Surrogate-model predictions

HoTe (100)/KLaTe2 (01-12) stack
functional: surrogate r²SCAN+rVV10
remark: this method failed a lab check: work of separation
work of separation: 0.46 J/m²

WN (10-10)/Co2MnGe (100) stack
functional: surrogate r²SCAN+rVV10
work of separation: 3.44 J/m²

R-3m Al4C3(0001) on R-3m Sb2Te2Se(0001)
functional: surrogate r²SCAN+rVV10
work of separation: 0.37 J/m²

ScGe (001)/Co2MnGa (100) stack
functional: surrogate r²SCAN+rVV10
work of separation: 3.38 J/m²

Ca (100)/Nb3Al2C (110) stack
functional: surrogate r²SCAN+rVV10
work of separation: 2.08 J/m²

ZrB12 (100)/TbHg (100) stack
functional: surrogate r²SCAN+rVV10
work of separation: 3.91 J/m²

TlBiS2 (10-14)/MoO3 (100) stack
functional: surrogate r²SCAN+rVV10
work of separation: 0.39 J/m²

P-3m1 PtTe2(0001) on Pnma YF3(101)
functional: surrogate r²SCAN+rVV10
remark: this method failed a lab check: work of separation
work of separation: 0.29 J/m²

Fm-3m Ag(100) on Pa-3 PdAs2(110)
functional: surrogate r²SCAN+rVV10
work of separation: 1.59 J/m²

CuScS2 (11-20)/trigonal Pr2O3 (0001) stack
functional: surrogate r²SCAN+rVV10
work of separation: 1.15 J/m²

LiPb (11-20)/K2Te (111) stack
functional: surrogate r²SCAN+rVV10
remark: this method failed a lab check: work of separation
work of separation: 0.36 J/m²

Fm-3m ZrB12(100) on Cmcm InPO4(011)
functional: surrogate r²SCAN+rVV10
remark: this method failed a lab check: work of separation
work of separation: 2.06 J/m²

Ru (0001)/CaCO3 (10-14) stack
functional: surrogate r²SCAN+rVV10
remark: this method failed a lab check: work of separation
work of separation: 0.8 J/m²

CoAl (110)/Cu3TaSe4 (110) stack
functional: surrogate r²SCAN+rVV10
remark: this method failed a lab check: work of separation
work of separation: 1.16 J/m²

trigonal La2O3 (0001)/Ga2AsP (100) [zincblende (110)] stack
functional: surrogate r²SCAN+rVV10
work of separation: 0.86 J/m²

V6C5 (0001)/Mg3NF3 (100) stack
functional: surrogate r²SCAN+rVV10
remark: this method failed a lab check: work of separation
work of separation: 1.15 J/m²

ZrTe (10-11)/Cs2S3 (110) stack
functional: surrogate r²SCAN+rVV10
remark: this method failed a lab check: work of separation
work of separation: 1.21 J/m²

Fddd TiGe2(010) on F-43m AlSb(100)
functional: surrogate r²SCAN+rVV10
remark: this method failed a lab check: work of separation
work of separation: 1.4 J/m²

Na2Se (111)/ZnF2 (101) stack
functional: surrogate r²SCAN+rVV10
work of separation: 0.5 J/m²

Nb6C5 (11-1)/DyH2 (111) stack
functional: surrogate r²SCAN+rVV10
work of separation: 2.4 J/m²

NiAl(110) on BaO-ended BaTiO3(001) (cubic perovskite structure)
functional: surrogate r²SCAN+rVV10
remark: this method failed a lab check: a work of adhesion's change between two substrates
work of separation: 0.75 J/m²

NdPt2 (110)/SrNb2O6 (010) stack
functional: surrogate r²SCAN+rVV10
remark: this method failed a lab check: work of separation
work of separation: 1.6 J/m²

Ba2ZrO4 (001)/CaCl2 (010) stack
functional: surrogate r²SCAN+rVV10
work of separation: 0.42 J/m²

MnAl (001)/TaN (11-20) (P-62m) stack
functional: surrogate r²SCAN+rVV10
work of separation: 3.51 J/m²